InAl3As4 (P-43m), As vacancy, in the growth that favours it most
functional: ML-r2SCAN with HSE06 band edges
remark: further charges may be stable
formation energy in the +1 charge state with the Fermi level at the valence band maximum: 2.03 eV

rhombohedral SnSb10PtO16 (No. 160)
functional: ML-DFT-r2SCAN
F_vib including zero-point energy at 100 K: 50.8 meV/atom